{"compound": "amorphous Sn2Se98", "method": "ML-r2SCAN", "remark": "a learned potential made the glass", "ε(0)": 8.3}
{"compound": "amorphous Ge92Mo8 oxide", "method": "ML-r2SCAN", "remark": "a learned potential made the glass", "ε(0)": 5.79}
{"compound": "amorphous Hf82Al10Ti8 oxide", "method": "ML-r2SCAN", "remark": "a learned potential made the glass", "ε(0)": 18.8}
{"compound": "a-AlHfNbOx (Al:Hf:Nb = 66:29:5)", "method": "ML-r2SCAN", "remark": "a learned potential made the glass", "ε(0)": 12.5}
{"compound": "amorphous Ca43Hf30Al27 oxide", "method": "ML-r2SCAN", "remark": "a learned potential made the glass", "ε(0)": 13.5}
{"compound": "amorphous Sn70In16Mg14 oxide", "method": "ML-r2SCAN", "remark": "a learned potential made the glass", "ε(0)": 14.5}
{"compound": "a-AlBiTaOx (Al:Bi:Ta = 75:16:9)", "method": "ML-r2SCAN", "remark": "a learned potential made the glass", "ε(0)": 12.2}
{"compound": "a-AlBaHfOx (Al:Ba:Hf = 67:18:15)", "method": "ML-r2SCAN", "remark": "a learned potential made the glass", "ε(0)": 10.8}
{"compound": "a-Si-La-Al-O-N (cation ratio Si:La:Al = 60:21:19, N/(N+O) = 0.24)", "method": "ML-r2SCAN", "remark": "a learned potential made the glass", "ε(0)": 10.3}
{"compound": "a-Si0.524B0.333N0.143:H (58 at.% H, mass density 2.153 g cm⁻³)", "method": "ML-r2SCAN", "remark": "a learned potential made the glass", "ε(0)": 9.1}
{"compound": "amorphous W74Si19Co7 oxynitride with 50% N", "method": "ML-r2SCAN", "remark": "a learned potential made the glass", "ε(0)": 15.6}
{"compound": "amorphous Si63Sr15In13B9 oxide", "method": "ML-r2SCAN", "remark": "a learned potential made the glass", "ε(0)": 6.57}
{"compound": "a-Zn-In-O (cation ratio Zn:In = 81:19)", "method": "ML-r2SCAN", "remark": "a learned potential made the glass", "ε(0)": 13.1}
{"compound": "amorphous Sb20Pb15Te65", "method": "ML-r2SCAN", "remark": "a learned potential made the glass", "ε(0)": 41.8}
{"compound": "amorphous Al76Si18Ti6 oxide", "method": "ML-r2SCAN", "remark": "a learned potential made the glass", "ε(0)": 8.2}
{"compound": "a-TiNbTaZrOx (Ti:Nb:Ta:Zr = 43:29:17:11)", "method": "ML-r2SCAN", "remark": "a learned potential made the glass", "ε(0)": 25.4}